Neural-network predictions (not first-principles results).

ML-r2SCAN+rVV10 run on RbLuP2S6 (space group No. 2), (010) facet finished: VBM depth below vacuum = 5.68 eV
ML-DFT-r2SCAN run on Tl2PbCl6 (space group No. 225), (111) facet finished: VBM depth below vacuum = 7.57 eV
ML-DFT-r2SCAN run on Hg2Cd2ZnSe5 (space group No. 5), (10-1) facet finished: VBM depth below vacuum = 5.78 eV
ML-DFT-r2SCAN run on ThCu2As2 (space group No. 164), (01-12) facet finished: VBM depth below vacuum = 4.05 eV
ML-DFT-r2SCAN run on SrBe2As2 (space group No. 164), (10-10) facet finished: VBM depth below vacuum = 2.69 eV
ML-DFT-r2SCAN run on CuBeAlHf2S7 (space group No. 169), (11-20) facet finished: VBM depth below vacuum = 5.90 eV
ML-DFT-r2SCAN run on Ba2Sr4As6O21 (space group No. 115), (112) facet finished: VBM depth below vacuum = 6.22 eV
ML-r2SCAN+rVV10 run on Na3LiU3S8 (space group R-3m), (0001) surface finished: VBM depth below vacuum = 3.10 eV
ML-r2SCAN+rVV10 run on BiMgS2Br (space group No. 12), (110) facet finished: VBM depth below vacuum = 6.28 eV
ML-DFT-r2SCAN run on O5As4 (space group No. 217), (110) facet finished: VBM depth below vacuum = 6.11 eV
ML-r2SCAN+rVV10 run on Rb11SbTe4 (space group No. 35), (001) facet finished: VBM depth below vacuum = 2.03 eV
ML-DFT-r2SCAN run on C7H9N (space group No. 15), (100) facet finished: VBM depth below vacuum = 4.99 eV
ML-DFT-r2SCAN run on BeIn3As3S (space group No. 31), (010) facet finished: VBM depth below vacuum = 5.18 eV
ML-DFT-PBEsol run on Be2GeSiN4 (space group Pmn21), (110) surface finished: VBM depth below vacuum = 6.14 eV
ML-DFT-r2SCAN run on PdSi2O6 (space group No. 136), (101) facet finished: VBM depth below vacuum = 7.56 eV
ML-r2SCAN+U run on NiSi(BO3)2 (space group R-3), (01-12) surface finished: VBM depth below vacuum = 8.11 eV
ML-DFT-r2SCAN run on Sr2Y3ScH8O4 (space group No. 4), (100) facet finished: VBM depth below vacuum = 5.17 eV
ML-r2SCAN+rVV10 run on Ag2HgBr3Cl (space group No. 8), (010) facet finished: VBM depth below vacuum = 6.52 eV
ML-DFT-r2SCAN run on Y7Sc9O24 (space group No. 2), (011) facet finished: VBM depth below vacuum = 6.22 eV
ML-DFT-r2SCAN run on SrCdMg(SeO4)F4 (space group No. 119), (100) facet finished: VBM depth below vacuum = 7.99 eV
ML-r2SCAN+rVV10 run on Y8PdO8Cl12 (space group No. 12), (021) facet finished: VBM depth below vacuum = 7.15 eV
ML-r2SCAN+rVV10 run on Sr2CdBr6 (space group P-31m), (2-1-12) surface finished: VBM depth below vacuum = 7.12 eV
ML-DFT-r2SCAN run on CaNb5V5O18 (space group No. 55), (031) facet finished: VBM depth below vacuum = 3.88 eV
ML-r2SCAN+rVV10 run on Be2GeS4 (space group P-42m), (101) surface finished: VBM depth below vacuum = 6.50 eV